Learned estimates of DFT results for real and hypothetical materials

Compound, Space group, System, Functional, Remark, Formation energy with Fermi level in mid gap [eV]
Tl4ZrS4, P-421c, "Nb on Zr's site, in the growth that favours it most", ML-r²SCAN with HSE06 band edges, further charges may be stable, 0.45